The following values are all machine-learning estimates of the named functional's results, rather than calculations or measurements. Some random noise has been added.

[surrogate r2SCAN] The dopant segregation energy for a single Cu interstitial at the Ge(100) face beneath a layer of a-Ti0.8Zr0.2O2 (remark: an idealized interface; a learned potential made the glass) is -0.8 eV.
The interfacial segregation energy that surrogate r2SCAN assigns to Sn on a host lattice site at the interface that Si(110) forms with ScGe (remark: an idealized interface) is -0.55 eV.
Estimated segregation energy (best interface site versus semiconductor bulk, negative values favour pile-up) for substitutional Sb at the junction of Ta5Si3 and Si(111) (remark: an idealized interface) (surrogate r2SCAN): -0.5 eV.
Within surrogate r2SCAN, the minimum segregation energy (interface minus semiconductor interior, at the most favourable site) for the O interstitial at the Si(110) face beneath a layer of FeCo2Si (remark: an idealized interface) comes to -1.0 eV.
System: the Li_i defect where IrGa meets SiGe(110) (remark: an idealized interface); functional: surrogate r2SCAN; interfacial segregation energy: -1.00 eV.
The best-site segregation energy (interface minus semiconductor interior) obtained with surrogate r2SCAN for interstitial Ru at the interface between Ti2Ga3 and Si(100) (remark: an idealized interface) is -2.53 eV.
